orthorhombic AlCrSO6 (Pna2_1), at 300 K by ML-r2SCAN+U → lattice thermal conductivity without isotope scattering 17 W/(m K)
orthorhombic RaGeS3 (Ima2) by ML-r²SCAN → average electron effective mass 0.9 m₀